Estimated by a model fitted to DFT

ML-estimated HSE06 gives a complex of a single O vacancy and a single P atom replacing Hf at nearest-neighbour separation in monoclinic HfO2 (remark: shallow levels aren't counted) a transition level above valence band (-4/-5) of 5.53 eV.